Machine-learning estimates, not calculations

Calculations on N substituting for O and a vacancy left by a missing Hf atom on neighbouring sites in monoclinic HfO2 (space group P21/c) with surrogate HSE06 (remark: shallow levels aren't counted) yield a -3/-5 thermodynamic level (from VBM) of 3.26 eV.
With ML-HSE06, we obtain for interstitial Cl next to interstitial Mn in diamond cubic Si (space group Fd-3m) (remark: shallow levels aren't counted) a transition level above valence band (+2/+1) of 0.51 eV.